# Output of a DFT surrogate (not simulated directly)

Compound, Symmetry, Theory, Remark, Result
RuO2 contact on 4H-SiC (0001), -, ML-r²SCAN, -, areal energy density of the interface -3.60 J m⁻²
NaTlTcF6, "P-31c, no. 163", ML-r²SCAN, without LO-TO splitting, top zone-centre optical mode 573 1/cm